Approximate values: calculated results with some random noise added.

The approximate DFT-r2SCAN number for the minimum computed energy of the pair at 3.23 Å relative to the pair at its shortest separation (total charge 0) of the beryllium-sulfur pair (Be(Ga)–S(N)) in GaN is 0.8 eV.
The predicted minimum computed energy of the pair at 4.47 Å relative to the pair at its shortest separation (total charge -2) for the aluminum-nitrogen pair (Al(Hf)–N(O)) in HfO2 (Pca2_1, no. 29), using approximate DFT-r2SCAN, is -0.10 eV.
In approximate DFT-r2SCAN, the minimum computed energy of the pair at 4.02 Å relative to the pair at its shortest separation (total charge -3) associated with Mg on Hf's site next to N on O's site in monoclinic HfO2 (P21/c) is about -0.34 eV.
Note on C on O's site next to N on O's site in monoclinic ZrO2 (P21/c) (remark: a level of C_O–N_O may be missing): minimum computed energy of the pair at 3.66 Å relative to the pair at its shortest separation (total charge -3) with approximate DFT-r2SCAN is 0.08 eV.
The approximate DFT-r2SCAN prediction for the minimum computed energy of the pair at 4.35 Å relative to the pair at its shortest separation (total charge 0) of Hf on Al's site next to N on O's site in rhombohedral LaAlO3 (R-3c) is about 0.2 eV.
The approximate DFT-r2SCAN prediction for the minimum computed energy of the pair at 3.85 Å relative to the pair at its shortest separation (total charge -1) of the indium–vacancy pair (In(Si)–V(Si)) in Si is about 1.2 eV.
If you need the minimum computed energy of the pair at 5.09 Å relative to the pair at its shortest separation (total charge -2) for the tellurium-vacancy pair (Te(Sb)–V(Ga)) in GaSb, approximate DFT-r2SCAN gives 0.6 eV.
The minimum computed energy of the pair at 2.99 Å relative to the pair at its shortest separation (total charge +2) obtained with approximate DFT-r2SCAN for C on B's site next to O on N's site in BN (F-43m) is about -0.76 eV.
In approximate DFT-r2SCAN, the minimum computed energy of the pair at 4.14 Å relative to the pair at its shortest separation (total charge 0) associated with the chlorine-tantalum pair (Cl(Se)–Ta(W)) in 2H-WSe2 is 0.19 eV.
